{"formula": "non-crystalline silicon potassium barium oxynitride (K/(Si+K+Ba) = 0.27, Ba/(Si+K+Ba) = 0.07, N/(N+O) = 0.84)", "xc": "ML-DFT-r2SCAN", "remark": "a learned potential made the glass", "static relative permittivity": 9.4}
{"formula": "non-crystalline Mg0.51Se0.27Te0.22", "xc": "ML-DFT-r2SCAN", "remark": "a learned potential made the glass", "static relative permittivity": 12.2}
{"formula": "non-crystalline La0.38Ti0.24Pb0.21Ge0.17O1.6", "xc": "ML-DFT-r2SCAN", "remark": "a learned potential made the glass", "static relative permittivity": 20.6}
{"formula": "non-crystalline Si0.59Ti0.28Ge0.13O2", "xc": "ML-DFT-r2SCAN", "remark": "a learned potential made the glass", "static relative permittivity": 6.23}
{"formula": "non-crystalline Ti0.51Al0.27Ta0.22O1.97", "xc": "ML-DFT-r2SCAN", "remark": "a learned potential made the glass", "static relative permittivity": 19.8}
{"formula": "amorphous H49C15N16Li20 at 2.054 g/cm³", "xc": "ML-DFT-r2SCAN", "remark": "a learned potential made the glass", "static relative permittivity": 6.79}
{"formula": "amorphous Sb43Ge23Se34", "xc": "ML-DFT-r2SCAN", "remark": "a learned potential made the glass", "static relative permittivity": 30.2}
{"formula": "amorphous Si58Ba22Mg13Al7 oxide", "xc": "ML-DFT-r2SCAN", "remark": "a learned potential made the glass", "static relative permittivity": 7.7}
{"formula": "non-crystalline silicon germanium lanthanum oxynitride (Ge/(Si+Ge+La) = 0.41, La/(Si+Ge+La) = 0.09, N/(N+O) = 0.15)", "xc": "ML-DFT-r2SCAN", "remark": "a learned potential made the glass", "static relative permittivity": 7.22}
{"formula": "amorphous Zn41Ga25Ti21Si13 oxide", "xc": "ML-DFT-r2SCAN", "remark": "a learned potential made the glass", "static relative permittivity": 13.2}
{"formula": "non-crystalline La0.93Si0.07O1.53", "xc": "ML-DFT-r2SCAN", "remark": "a learned potential made the glass", "static relative permittivity": 25.6}
{"formula": "amorphous Hf82Ni18 oxynitride with 16% N", "xc": "ML-DFT-r2SCAN", "remark": "a learned potential made the glass", "static relative permittivity": 20.6}
{"formula": "a-Zr0.87P0.13 (ρ = 2.267 g/cm³)", "xc": "ML-DFT-r2SCAN", "remark": "a learned potential made the glass", "static relative permittivity": 17.2}
{"formula": "non-crystalline Ta0.64W0.36O2.68", "xc": "ML-DFT-r2SCAN", "remark": "a learned potential made the glass", "static relative permittivity": 16.1}
{"formula": "non-crystalline Nb0.51Ti0.26Li0.23O1.91", "xc": "ML-DFT-r2SCAN", "remark": "a learned potential made the glass", "static relative permittivity": 23.9}
{"formula": "non-crystalline silicon strontium barium oxynitride (Sr/(Si+Sr+Ba) = 0.14, Ba/(Si+Sr+Ba) = 0.07, N/(N+O) = 0.39)", "xc": "ML-DFT-r2SCAN", "remark": "a learned potential made the glass", "static relative permittivity": 8.1}